compound, functional, remark, ΔE_f [eV per atom]
melt-quenched amorphous GaSe (atomic ratio Ga:Se = 27:73), ML-r2SCAN+rVV10, a learned potential made the glass, -0.4
amorphous Co66B24Y10, ML-r2SCAN, a learned potential made the glass, -0.1
amorphous Zr89Bi8Ti3 oxide, ML-r2SCAN+rVV10, a learned potential made the glass, -3.5
amorphous Co72Ta28, ML-r2SCAN, a learned potential made the glass, 0.0
a-FeBP (atomic ratio Fe:B:P = 69:23:8), ML-r2SCAN, a learned potential made the glass, -0.1
amorphous Ge10Te90, ML-r2SCAN+rVV10, a learned potential made the glass, 0.1
"melt-quenched amorphous B–Y–Ga–Ta–O–N (14.9 at.% B, 12.5 at.% Y, 7.7 at.% Ga, 5.2 at.% Ta, 47.8 at.% O and 11.9 at.% N)", ML-r2SCAN+rVV10, a learned potential made the glass, -2.6
amorphous Cu82B18 oxynitride with 79% N, ML-r2SCAN+rVV10, a learned potential made the glass, -0.1
melt-quenched amorphous Ge30.3Ta2.6O67.1, ML-r2SCAN+rVV10, a learned potential made the glass, -1.8
melt-quenched amorphous SiC0.235 (density 2.130 g/cm³), ML-r2SCAN+rVV10, a learned potential made the glass, 0.4
"melt-quenched amorphous Hf–Si–Al–O–N (26.3 at.% Hf, 8.2 at.% Si, 4.7 at.% Al, 30.4 at.% O and 30.4 at.% N)", ML-r2SCAN+rVV10, a learned potential made the glass, -2.5
a-WPtMo (atomic ratio W:Pt:Mo = 77:18:5), ML-r2SCAN, a learned potential made the glass, 0.3
melt-quenched amorphous SiC1.564 (density 2.052 g/cm³), ML-r2SCAN+rVV10, a learned potential made the glass, 0.5
melt-quenched amorphous B30.6Na15.7O53.7, ML-r2SCAN+rVV10, a learned potential made the glass, -2.5
"melt-quenched amorphous Si–Sr–O–N (36.6 at.% Si, 3.6 at.% Sr, 25.7 at.% O and 34.1 at.% N)", ML-r2SCAN+rVV10, a learned potential made the glass, -1.8
melt-quenched amorphous La23Hf9.7Pb4.3B1.9O61.1, ML-r2SCAN+rVV10, a learned potential made the glass, -3.4
"melt-quenched amorphous CoAlSiH (atomic ratio Co:Al:Si:H = 54:4:33:9, density 1.777 g/cm³)", ML-r2SCAN+rVV10, a learned potential made the glass, -0.1
melt-quenched amorphous SiB0.149 (density 2.456 g/cm³), ML-r2SCAN+rVV10, a learned potential made the glass, 0.3
melt-quenched amorphous Ta21.5Ba5.7Si3.2Zr1.3O68.4, ML-r2SCAN+rVV10, a learned potential made the glass, -3.1
amorphous Ge63As37 oxynitride with 41% N, ML-r2SCAN+rVV10, a learned potential made the glass, -1.0
melt-quenched amorphous Hf23.3Zr7.8Ga2.7O66.2, ML-r2SCAN+rVV10, a learned potential made the glass, -3.6
"melt-quenched amorphous Ge–Al–O–N (23.2 at.% Ge, 16.8 at.% Al, 36.6 at.% O and 23.4 at.% N)", ML-r2SCAN+rVV10, a learned potential made the glass, -1.7
Ge0.5K0.35Na0.15O1.25 glass, ML-r2SCAN+rVV10, a learned potential made the glass, -1.9
melt-quenched amorphous Y13.8Ta12.4Si7.4O66.4, ML-r2SCAN+rVV10, a learned potential made the glass, -3.4
melt-quenched amorphous Ta25.8Y3.9O70.3, ML-r2SCAN+rVV10, a learned potential made the glass, -3.1
amorphous Al54B26Si20 oxynitride with 21% N, ML-r2SCAN+rVV10, a learned potential made the glass, -2.5
amorphous Si47Sb13Se40, ML-r2SCAN+rVV10, a learned potential made the glass, -0.1
melt-quenched amorphous SiC0.613 (density 2.735 g/cm³), ML-r2SCAN+rVV10, a learned potential made the glass, 0.2
melt-quenched amorphous SiC1.562N0.562 (density 2.506 g/cm³), ML-r2SCAN+rVV10, a learned potential made the glass, 0.1
melt-quenched amorphous Zr24.4Lu6.2Si3.8O65.6, ML-r2SCAN+rVV10, a learned potential made the glass, -3.6
melt-quenched amorphous Zr17.3Ti12.9Ga3.7O66, ML-r2SCAN+rVV10, a learned potential made the glass, -3.4
amorphous Te71Ba26Ta3 oxide, ML-r2SCAN+rVV10, a learned potential made the glass, -1.7